Neural-network predictions for real and hypothetical materials.

With ML-r²SCAN, we obtain for trigonal Fe2Rh3Ir (P-3m1) a spin polarisation of the current of 14 %.
Calculations on Ca2Ir2In3Pd (Cm) with ML-r²SCAN yield a DOS at the Fermi level (SOC included) of 0.464 per eV per atom.